Values estimated by a neural network for possibly hypothetical materials:

Task: estimate the ML model of the study of adsorption in HSE06+D4 (starting from r2SCAN's structures) result for zinc-blende Ge₀.₅Sn₀.₅(110).
Answer: H adsorption energy (HSE06+D4) -0.15 eV

Task: estimate the ML-RPBE result for Al₂NaGe₂(101̄0) (#194).
Answer: RPBE adsorption energy of CH₃ 0.50 eV